Surrogate-model predictions

Crystal & Theory & Remark & Result \\
\hline
trigonal SrMg₂N₂(0001)/cubic Rb₂PtCl₆(111) interface & estimated r2SCAN+rVV10 & - & interface separation energy 0.67 J/m2 \\
I41/amd YSi2(001) on Pm-3m NbRh3(100) & estimated r2SCAN+rVV10 & - & interface separation energy 5.93 J/m2 \\
cubic Nb(111)/cubic GaAs(100) interface & estimated r2SCAN+rVV10 & this method failed a lab check: work of separation & interface separation energy 3.53 J/m2 \\
P63mc InN(11-20) on P63/mmc MoTe2(0001) & estimated r2SCAN+rVV10 & - & interface separation energy 0.45 J/m2 \\
tetragonal In(001)/orthorhombic SrGd₂O₄(001) interface & estimated r2SCAN+rVV10 & this method failed a lab check: work of separation & interface separation energy 0.76 J/m2 \\
Pt(111)/NiSi₂(110) (fluorite structure) & estimated r2SCAN+rVV10 & this method has passed no lab check, and failed one on pairs that react & work of interfacial separation per unit area 4.19 J/m2 \\
tetragonal CoSn₂(110)/orthorhombic Cs₂S(001) interface & estimated r2SCAN+rVV10 & this method failed a lab check: work of separation & interface separation energy 0.78 J/m2 \\
tetragonal CaMoO₄(101)/tetragonal SrZnF₄(101) interface & estimated r2SCAN+rVV10 & - & interface separation energy 1.43 J/m2 \\
Pnnm CrB4(100) on P6/mmm NbAu2(10-10) & estimated r2SCAN+rVV10 & - & interface separation energy 5.72 J/m2 \\
cubic RuAl(100)/tetragonal LaCuOS(101) interface & estimated r2SCAN+rVV10 & this method failed a lab check: work of separation & interface separation energy 2.34 J/m2 \\
cubic ErMg(111)/cubic NdZn(111) interface & estimated r2SCAN+rVV10 & - & interface separation energy 2.7 J/m2 \\
Rh(001) on YSi(010) (CrB structure) & estimated r2SCAN+rVV10 & this method has passed no lab check, and failed one on pairs that react & work of interfacial separation per unit area 3.67 J/m2 \\
orthorhombic BaAg₂(011)/tetragonal NiSi₃P₄(101) interface & estimated r2SCAN+rVV10 & this method failed a lab check: work of separation & interface separation energy 1.56 J/m2 \\
cubic Ag(100)/hexagonal Zr(101̄1) interface & estimated r2SCAN+rVV10 & - & interface separation energy 2.85 J/m2 \\
hexagonal Ta₃AlC₂(0001)/tetragonal RbAlF₄(001) interface & estimated r2SCAN+rVV10 & this method failed a lab check: work of separation & interface separation energy 0.4 J/m2 \\
cubic LaPt₂(111)/cubic CuAu₃(111) interface & estimated r2SCAN+rVV10 & - & interface separation energy 2.91 J/m2 \\
cubic Li(110)/cubic LuIr₂(111) interface & estimated r2SCAN+rVV10 & - & interface separation energy 2.82 J/m2 \\
orthorhombic NiGe(101)/hexagonal Hf₅Ge₃(101̄1) interface & estimated r2SCAN+rVV10 & - & interface separation energy 3.36 J/m2 \\
cubic LaRu₂(110)/cubic AuZn(110) interface & estimated r2SCAN+rVV10 & - & interface separation energy 3.05 J/m2 \\
orthorhombic YSi(010)/hexagonal Zr(0001) interface & estimated r2SCAN+rVV10 & - & interface separation energy 2.3 J/m2 \\
Fm-3m TiN(100) on P4/mmm TiAl(101) & estimated r2SCAN+rVV10 & - & interface separation energy 1.96 J/m2 \\
F-43m InP(110) on Pnma CaZrO3(010) & estimated r2SCAN+rVV10 & - & interface separation energy 0.61 J/m2 \\
Pnnm CaBr2(110) on Fm-3m CeO2(110) & estimated r2SCAN+rVV10 & - & interface separation energy 0.33 J/m2 \\
orthorhombic ScSi(010)/tetragonal PdHg(111) interface & estimated r2SCAN+rVV10 & - & interface separation energy 2.99 J/m2 \\